Estimates, from a fitted model

For each compound: ML-estimated fundamental band gap [electron volts]; ML-estimated energy of formation [eV/at.]
LiGeP, 1.24 -0.40
Cs2DyAg3Se4, 1.83 -1.1
Cd8Au5O15F, 2.14 -0.9
Al0.2La0.8N, 1.91 -1.6
GaPSe2.4S1.6, 2.67 -0.48
Pr3Bi4W3I3O18, 2.30 -2.2
Rb0.8Cs0.2ICl2, 2.62 -1.3
Ag5.6Cu2.4GeSe6, 0.77 -0.21
Ba2As1.38Sb0.62S5, 1.91 -1.2
Pb0.91Sn0.09Se, 0.12 -0.49
NdZn2O5 (Pbam), 3.47 -2.1
As3Pb5NO12, 3.44 -1.3
K0.9Rb0.1NdP4O12, 7.39 -2.8
Sn0.48Ca0.52Se, 1.05 -1.3
CuAl0.1Ga0.9Te2, 1.35 -0.37
Zn(ClO3)2, 6.94 -0.42